Approximate values from a learned model for materials that may not exist (not simulated directly)

Formula	Space group	Case	Theory	Migration barrier E_m [eV]
barium indium selenide (Ba5In2Se6)	R-3m, no. 166	interstitial Se (Se(i)) diffusion, path: the easiest	ML-r2SCAN+rVV10 on a learned potential's paths	0.8
Cd4TeSe3	P-43m, no. 215	Cd vacancy migration, ion charge: 2, path: the easiest	ML-HSE06 on a learned potential's paths	0.9
Mg2CdSSe2	Cmc21, no. 36	Mg vacancy migration, ion charge: 2, path: the easiest	ML-HSE06 on a learned potential's paths	0.8
Li6Zn2Sn2Sb5P	P2	Zn migration by the vacancy mechanism, charge: 3, path: the easiest	ML-HSE06 on a learned potential's paths	0.9
Ag2SrSiSe2S2	C2, no. 5	Ag vacancy migration, ion charge: 1, path: the easiest	ML-r2SCAN on a learned potential's paths	0.3
TlWSbO6	Ima2, no. 46	W vacancy migration, ion charge: 2, path: the easiest	ML-HSE06 on a learned potential's paths	2.7
AcThB4C2	R-3m, no. 166	C vacancy migration, path: the easiest	ML-r2SCAN on a learned potential's paths	3.1
SrZnOTe	Cmcm, no. 63	Zn vacancy migration, ion charge: 3, path: the easiest	ML-r2SCAN on a learned potential's paths	0.9
Ba4SrBe2Zn3O10	P1	O migration by the vacancy mechanism, charge: -2, path: the easiest	ML-r2SCAN on a learned potential's paths	0.6
plutonium rhodium silicide (PuRh2Si2)	I4/mmm, no. 139	interstitial Si (Si(i)) diffusion, path: the easiest	ML-r2SCAN on a learned potential's paths	1.0
Hf4SiSnO12	C2/c, no. 15	interstitial Si (Si(i)) diffusion, ion charge: 2, path: the easiest	ML-HSE06 on a learned potential's paths	1.7
ScIn2N3	I-42d	N migration by the vacancy mechanism, charge: -3, path: the easiest	ML-HSE06 on a learned potential's paths	1.6
nickel zirconium tungsten oxide (NiZrWO6)	P-31c, no. 163	O vacancy migration, ion charge: -2, path: the easiest	ML-HSE06 on a learned potential's paths	1.3
CaBS2	I-42d, no. 122	interstitial Ca (Ca(i)) diffusion, ion charge: 1, path: the easiest	ML-HSE06 on a learned potential's paths	0.6
Cu-Ga compound Cu3Ga	Fm-3m, no. 225	Cu vacancy migration, path: the easiest	ML-r2SCAN on a learned potential's paths	0.5
AsP14S2	Pc	P migration by the vacancy mechanism, charge: 1, path: the easiest	ML-r2SCAN+rVV10 on a learned potential's paths	0.7